Estimates, from a fitted model

# ML-estimated thermal conductivity λ [W/(cm K)]; ML-estimated volume per atom [Å³]; ML-estimated melting point [K]
AgSb0.95As0.05F6: 0.010 14.82 564
KSm(WO₄)₂: 0.026 13.59 1585
LiY₀.₆Lu₀.₄F₄: 0.043 11.81 1134
CdCl: 0.013 25.8 684
Mg₂Ga₂Hg₃Se₃S₅: 0.0073 24.0 1145
As₇Cd₂K₅Sn₃: 0.012 29.9 945
As₂Be₂Zn: 0.072 15.70 1521
Sr₃LaTi₅HO₁₅: 0.018 11.79 1792